Approximate values from a learned model (not calculations)

With ML-r²SCAN with HSE06 band edges, we obtain for ZrC on Si(001), with segregated Hf (remark: this method failed a lab check) an electron barrier of 0.32 eV.
With ML-r²SCAN with HSE06 band edges, we obtain for LaOs2 on β-Ga2O3(100) (remark: this method failed a lab check) an electron barrier of 0.10 eV.
Calculations on the AuIn2/Si(100) interface with ML-r²SCAN with HSE06 band edges (remark: this method failed a lab check) yield an electron barrier of 0.67 eV.
With ML-r²SCAN with HSE06 band edges, we obtain for the AuSn/Ga2AsP(110) interface (remark: this method failed a lab check) an electron barrier of 1.25 eV.
Calculations on the Pd2Ge/AlN(0001) interface with ML-r²SCAN with HSE06 band edges (remark: this method failed a lab check) yield an electron barrier of 2.58 eV.
With ML-r²SCAN with HSE06 band edges, we obtain for the W/ZnO(000-1) interface (remark: this method failed a lab check) an electron barrier of 0.19 eV.
Calculations on the Ti3SiC2/Si(100) interface, with interfacial Pt with ML-r²SCAN with HSE06 band edges (remark: this method failed a lab check) yield an electron barrier of 0.48 eV.
Calculations on the PtSn2/N-terminated diamond(100) interface with ML-r²SCAN with HSE06 band edges (remark: this method failed a lab check) yield an electron barrier of 3.29 eV.
With ML-r²SCAN with HSE06 band edges, we obtain for Ti5Ge3 on AlN(0001) (remark: this method failed a lab check) an electron barrier of 2.05 eV.
With ML-r²SCAN with HSE06 band edges, we obtain for the TiSe/In2AsP(001) interface (remark: this method failed a lab check) an electron barrier of 0.03 eV.
Calculations on the Ni3B/α-Ga2O3(0001) interface with ML-r²SCAN with HSE06 band edges (remark: this method failed a lab check) yield an electron barrier of 0.83 eV.
With ML-r²SCAN with HSE06 band edges, we obtain for the RhGe/diamond(100) interface (remark: this method failed a lab check) an electron barrier of 4.62 eV.
Calculations on the Zr3In/c-BN(110) interface with ML-r²SCAN with HSE06 band edges (remark: this method failed a lab check) yield an electron barrier of 3.24 eV.
With ML-r²SCAN with HSE06 band edges, we obtain for Re3B on BAs(001) (remark: this method failed a lab check) an electron barrier of 1.25 eV.
With ML-r²SCAN with HSE06 band edges, we obtain for the YC2/AlP(001) interface (remark: this method failed a lab check) an electron barrier of 0.46 eV.
Calculations on the MoRh3/SiGe(100) interface with ML-r²SCAN with HSE06 band edges (remark: this method failed a lab check) yield an electron barrier of 0.76 eV.
Calculations on the V3Sn/ZnS(001) interface with ML-r²SCAN with HSE06 band edges (remark: this method failed a lab check) yield an electron barrier of 1.20 eV.
With ML-r²SCAN with HSE06 band edges, we obtain for the Ru2Si/GaN(000-1) interface (remark: this method failed a lab check) an electron barrier of 0.78 eV.
With ML-r²SCAN with HSE06 band edges, we obtain for Pt2Ga3 on BeTe(001) (remark: this method failed a lab check) an electron barrier of 1.76 eV.
With ML-r²SCAN with HSE06 band edges, we obtain for the Co/AlGaN2(10-10) interface (remark: this method failed a lab check) an electron barrier of 2.08 eV.
Calculations on the Pd2B/O-terminated diamond(100) interface with ML-r²SCAN with HSE06 band edges (remark: this method failed a lab check) yield an electron barrier of 2.85 eV.
Calculations on the ScRh3/GaP(100) interface with ML-r²SCAN with HSE06 band edges (remark: this method failed a lab check) yield an electron barrier of 1.02 eV.
Calculations on the BeCu/c-BN(001) interface with ML-r²SCAN with HSE06 band edges (remark: this method failed a lab check) yield an electron barrier of 3.09 eV.
Calculations on the Au2Ga/AlN(0001) interface with ML-r²SCAN with HSE06 band edges (remark: this method failed a lab check) yield an electron barrier of 2.48 eV.
Calculations on the WIr3/Ge(110) interface with ML-r²SCAN with HSE06 band edges (remark: this method failed a lab check) yield an electron barrier of 0.51 eV.
With ML-r²SCAN with HSE06 band edges, we obtain for Be4B on GaAs(001) (remark: this method failed a lab check) an electron barrier of 0.48 eV.
With ML-r²SCAN with HSE06 band edges, we obtain for the Ti3Ga/Ge(110) interface (remark: this method failed a lab check) an electron barrier of 0.48 eV.
With ML-r²SCAN with HSE06 band edges, we obtain for the V3Pd/InGaP2(001) interface (remark: this method failed a lab check) an electron barrier of 0.82 eV.
Calculations on the ScIr/Cd2SeTe(001) interface with ML-r²SCAN with HSE06 band edges (remark: this method failed a lab check) yield an electron barrier of -0.06 eV.
With ML-r²SCAN with HSE06 band edges, we obtain for the RuZn3/InP(110) interface (remark: this method failed a lab check) an electron barrier of 0.27 eV.
With ML-r²SCAN with HSE06 band edges, we obtain for the Ni3Sn4/AlGaN2(0001) interface (remark: this method failed a lab check) an electron barrier of 1.71 eV.
With ML-r²SCAN with HSE06 band edges, we obtain for the YIn3/Si(111) interface, with interfacial Ir (remark: this method failed a lab check) an electron barrier of 0.36 eV.